SiO2/Mg3Be interface | ML-r2SCAN meta-GGA (remark: a learned potential made the glass) | unrelaxed work of separation 1.2 J/m^2